# A fitted model's guesses for real and hypothetical materials

With ML-r2SCAN meta-GGA, we obtain for Mg3Al6Fe3Rh4Au8 [C2] a compression modulus of 143 GPa.